Formula, Space group, System, Functional, Remark, VBM depth below vacuum [eV]
Tl2PdSb4Se8, P-1, (011) surface, ML-r2SCAN+rVV10, -, 5.13
Sn2SrO5, Pbam, (201) surface, ML-DFT (r2SCAN), -, 5.94
CdCuLiSiS4, Pc, (010) surface, ML-DFT (r2SCAN), -, 5.34
Li4BeN2, R-3m, (0001) surface, ML-DFT (r2SCAN), -, 2.98
Rb4SiTe4, P-43m, (100) surface, ML-r2SCAN+rVV10, -, 3.80
Li3In7P8, I-4m2, (100) surface, ML-r2SCAN+rVV10, -, 5.07
AuBaSbSe3, P2_1/m, (10-1) surface, ML-r2SCAN+rVV10, -, 3.98
Ca3SnSe4, Cmmm, (021) surface, ML-DFT (r2SCAN), -, 4.52
SrAs2S6, P63/mcm, (10-12) surface, ML-DFT (r2SCAN), -, 5.67
MoTiCrO6, P2_1/c, (100) surface, ML-r2SCAN+U+rVV10, -, 6.23
MnLa4Se7, Cm, (20-1) surface, ML-r2SCAN+rVV10, -, 5.34
Be2ZrGd2Ba3O10, P-3m1, (20-21) surface, ML-DFT (r2SCAN), -, 4.27
Rb2NaAlAs2, Ibam, (010) surface, ML-r2SCAN+rVV10, -, 1.74
ScGaN2, Pna21, (100) surface, ML-DFT (r2SCAN), -, 4.43
Sn3Al4O12, Pnma, (011) surface, ML-DFT (r2SCAN), -, 7.31
Ag3YSrH2S5, Pcca, (010) surface, ML-r2SCAN+rVV10, -, 5.35
Mg3BaO4, P2_1/m, (20-1) surface, ML-DFT (r2SCAN), -, 3.84
Mg4KSb3, P4/mmm, (111) surface, ML-r2SCAN+rVV10, -, 3.93
CuGeO3, C2/c, (100) surface, ML-DFT (r2SCAN), -, 6.60
InAl3As4, I-42m, (211) surface, ML-r2SCAN+rVV10, -, 5.49
MgCuGe3N5, P2_1/c, (111) surface, ML-DFT (r2SCAN), -, 4.57
LaLiS2, Pnma, (001) surface, ML-r2SCAN+D4, -, 6.12
ZrNF, P2_1/c, (102) surface, ML-DFT (r2SCAN), -, 5.44
KIO3, R3c, (11-20) surface, ML-DFT (r2SCAN), -, 6.41
MgSb2O6, P-31m, (10-12) surface, ML-r2SCAN+rVV10, -, 7.42
CaReP2PbWO12, P4mm, (117) surface, ML-r2SCAN+rVV10, -, 5.54
InH3, Immm, (110) surface, ML-DFT (r2SCAN), -, 6.46
CsNb3Mo2O14, R-3m, (10-17) surface, ML-DFT (r2SCAN), -, 7.43
InTb3S6, Pnnm, (101) surface, ML-DFT (r2SCAN), 4f levels left out, 5.66
BeFeGeO4, R3, (11-20) surface, ML-r2SCAN+U+rVV10, -, 5.47
NbMnYCaO6, Pc, (010) surface, ML-DFT (r2SCAN), -, 4.74
WZr3N6, Cmc2_1, (110) surface, ML-DFT (r2SCAN), -, 5.49